{"formula": "In17GaAl6O36", "sg": "P1", "xc": "ML-r²SCAN", "shear modulus [GPa]": 74}
{"formula": "Ba2TbNbO6", "sg": "Ama2", "xc": "ML-r²SCAN", "CBM effective mass [mₑ]": 0.90}
{"formula": "AgBiSe2", "sg": "Pna21", "case": "Se on Bi's site", "xc": "ML-HSE", "remark": "further charges may be stable", "(+/0) thermodynamic transition level above the valence band edge [eV]": 0.45}
{"formula": "YZrCr6P4", "sg": "P2", "xc": "ML-r²SCAN", "shear modulus [GPa]": 88}
{"formula": "La6IrSb2 (0001)", "sg": "P-62m", "xc": "ML-r2SCAN+rVV10", "surface energy per unit area [J/m2]": 0.99}
{"formula": "IrMo on amorphous ZrO2", "xc": "ML-r²SCAN", "remark": "a learned potential made the glass; this method failed a lab check", "effective metal work function [eV]": 4.33}
{"formula": "Li4MgIn(NbO4)3", "sg": "R3c", "xc": "ML-HSE", "high-frequency dielectric constant": 4.19}
{"formula": "BaNbNi4P4 (001)", "sg": "P4/mmm", "xc": "ML-RPBE", "RPBE ΔE_ads(*H) [eV]": 0.12}